# Properties predicted by machine learning

Tl2Ag4As6S11 (I222) by ML-r2SCAN => high-frequency dielectric constant ε$_∞$ (r2SCAN) 7.47
monoclinic TlGeBrF$_2$ (#11) by ML-r2SCAN => high-frequency dielectric constant ε$_∞$ (r2SCAN) 3.83
triclinic Zr$_4$GaN$_5$O$_2$ (#2) by ML-r2SCAN => high-frequency dielectric constant ε$_∞$ 7.50
triclinic La$_5$Sc$_{11}$O$_{24}$ (#1) by ML-HSE06 => high-frequency dielectric constant ε$_∞$ 4.07
tetragonal Zn$_2$HfO$_4$ (#91) by ML-r2SCAN => high-frequency dielectric constant ε$_∞$ (r2SCAN) 4.11
tetragonal GdAgTe$_2$ (#113) by ML-HSE06 => high-frequency dielectric constant ε$_∞$ 9.4
cubic Sr$_3$BaO$_4$ (#221) by ML-HSE06 => high-frequency dielectric constant ε$_∞$ 3.43
monoclinic Rb$_3$Mo$_2$O$_8$ (#12) by ML-HSE06 => high-frequency dielectric constant ε$_∞$ 2.65